Machine-learning estimates, not calculations

crystal	symmetry	case	method	remark	result
BN	#216	Sr_B–Co_i pair	ML-predicted HSE06	-	binding energy (positive if they attract) (Fermi level at mid-gap) 1.49 eV
3C-SiC	F-43m	In on C's site next to Sn on C's site	ML-HSE06	-	binding energy (positive if they attract) (In_C(+1) + Sn_C(0) → In_C–Sn_C(+1)) 0.66 eV
cubic In2O3	-	Re_In–Zr_In pair	ML-estimated HSE06	-	binding energy (positive if they attract) (Fermi level at the host's own trapped hole's level) -1.27 eV
Si	-	Mg_Si–P_Si pair	ML-HSE06	shallow levels aren't counted	transition level above valence band (+1/0) 0.15 eV